Machine-learning estimates, not calculations

With ML-predicted HSE06, we obtain for a lithium interstitial beside a carbon interstitial in wurtzite GaN [P63mc] (remark: shallow levels aren't counted) a +3/+2 thermodynamic level (from VBM) of 0.63 eV.
With surrogate HSE06, we obtain for Se on O's site next to Zr on Hf's site in monoclinic HfO2 [P21/c] (remark: shallow levels aren't counted) a 0/-1 level, VBM-referenced of 5.34 eV.
Calculations on a gallium atom occupying a silicon site next to a Mn_i interstitial in 4H-SiC [P63mc] with ML-predicted HSE06 (remark: shallow levels aren't counted) yield a transition level above valence band (+2/+1) of 0.47 eV.
With ML-estimated HSE06, we obtain for the Ni_Al-Si_Al pair in θ-Al2O3 (remark: shallow levels aren't counted) a 0/-1 level relative to the VBM of 5.41 eV.
Calculations on the nearest-neighbour configuration of H at an interstitial site and an extra K atom between lattice sites in wurtzite AlN with ML-HSE06 (remark: shallow levels aren't counted) yield a +2/0 ionization level above the VBM of 2.65 eV.
With ML-predicted HSE06, we obtain for a complex of an extra, interstitial C atom and a Ni interstitial in diamond (remark: shallow levels aren't counted) a ε(+1/0) − E_V of 1.77 eV.